ML estimates

| compound | space group | case | method | remark | result |
|---|---|---|---|---|---|
| Y₅Lu₁₀Zr₃Ge₉ | P2/m, monoclinic | - | ML-r²SCAN | - | unscreened plasma frequency 1.57 eV |
| NaNb2AgO6 | C2 | - | ML-r²SCAN | without LO-TO splitting | ω_max(Γ) 867 1/cm |
| V₇Mo₃Cr₂(116) surface | I4/mmm, tetragonal | - | ML-r²SCAN | - | specific surface energy 2.85 J m-2 |
| Cs₆Ta₅ReOCl₂Br₃₂(201) surface | P1, triclinic | - | ML-r2SCAN+rVV10 | - | specific surface energy 0.14 J m-2 |
| ML PtTe₂ in contact with PtTe | - | - | ML-r2SCAN+rVV10 with HSE06 band edges | this method failed a lab check | n-SBH 0.79 eV |
| CdGa₃SbTeSe₃ | P1, triclinic | - | ML-HSEsol | - | high-frequency dielectric constant 8.3 |
| bilayer CrOCl | - | - | ML-r2SCAN+rVV10 | this method failed a lab check | interfacial work of separation 0.238 J m-2 |
| P63/mmc Ta2GaC(0001) on I-42d CuAlTe2(110), fit 2 | - | - | ML-r2SCAN+rVV10 with HSE06 band edges | this method failed a lab check | n-SBH 0.98 eV |
| SrGa | P4/mmm, tetragonal | - | ML-r²SCAN | - | electron-phonon resistivity at 300 K 32.6 μΩ-cm |
| Fm-3m SnF3(110) on I-42d CuInS2(110) | - | - | ML-r2SCAN+rVV10 with HSE06 band edges | - | valence band offset of SnF₃ with respect to CuInS₂ -1.97 eV |
| PdPtCl6 | C2/m | - | ML-HSE06 | - | estimated energy gap 2.04 eV |
| Nb₉B₁₀N₄ | P6̄m2, hexagonal | - | ML-r²SCAN | - | formation energy -0.99 eV/atom |
| PrPdCd(101̄0) surface | P6̄2m, hexagonal | - | ML-RPBE | - | DFT-RPBE adsorption energy E_ads of O -1.94 eV |
| TiN(100) covered by TaB(111) | - | - | ML-r2SCAN+rVV10 | this method failed a lab check | separation work 2.55 J m-2 |
| SrV₂S₆ | Cmce, orthorhombic | - | ML-HSE06, on the structure from r2SCAN+U | - | optical dielectric constant ε∞ calculated with HSE06 6.57 |
| PbPa₂Se₆ | P3̄1m, trigonal | - | ML-r2SCAN+rVV10 | without LO-TO splitting | ω_max(Γ) 207 1/cm |
| amorphous Al0.9Y0.1N1 on InGaAs2 | - | - | ML-r2SCAN with hybrid band edges | a learned potential made the glass; this method failed a lab check | conduction band offset of Al₀.₉Y₀.₁N₁ with respect to InGaAs₂ 1.81 eV |
| ScVO₄(101) covered by RbF(100) | - | - | ML-r2SCAN+rVV10 | this method failed a lab check | separation work 0.78 J m-2 |
| ML WSe₂ in contact with Zr(0001) | - | - | ML-r2SCAN+rVV10 with HSE06 band edges | this method failed a lab check | n-SBH 0.68 eV |
| Si₂O₃Cl₂ | C2, monoclinic | - | ML-r2SCAN+rVV10 | - | formation energy -2.48 eV/atom |
| In(101)/Cu₂CdGeSe₄(103) interface | - | - | ML-r2SCAN+rVV10 with HSE06 band edges | this method failed a lab check | n-SBH 0.12 eV |
| Hf2IrAu3 | P4mm | (100) surface | ML-r²SCAN | - | specific surface energy 1.87 J m-2 |
| Ir in Au at 600 K | - | - | ML-r²SCAN | - | GB segregation free energy -0.06 eV |
| LiAl3Ni3Pd3O14 | Cmcm | - | ML-r2SCAN+U | - | estimated energy gap 1.36 eV |
| La₃YIn | C2/m, monoclinic | - | ML-r²SCAN | - | unscreened plasma frequency 2.27 eV |
| amorphous Si48Na23B21Zr8 oxide | - | - | ML-r2SCAN+rVV10 | a learned potential made the glass | ΔE_form -2.83 eV/atom |
| a-Se₄₂Hf₃₅Ca₂₃ | - | - | ML-r2SCAN with HSE06's shift | a learned potential made the glass; this method failed a lab check | estimated optical gap E_opt from Tauc extrapolation 2.53 eV |
| a-Si₀.₆₂Al₀.₃₁Zr₀.₀₇OxNy (N/(N+O) = 0.35) | - | - | ML-r²SCAN | a learned potential made the glass | static relative permittivity 7.8 |
| ML TiS₃ in contact with Ru(0001) | - | - | ML-r2SCAN+rVV10 with HSE06 band edges | this method failed a lab check | n-SBH 0.09 eV |
| Na4Y3US8 | P6122 | - | ML-r²SCAN | - | effective mass of electrons 0.68 m0 |
| Ag₂Nb₃S₆ | Cmc2₁, orthorhombic | - | ML-r²SCAN | - | estimated energy gap 0.00 eV |
| C₂H₇NaO₄S₂ | Pna2₁, orthorhombic | - | ML-r2SCAN+rVV10 | - | hole mass 7.9 m0 |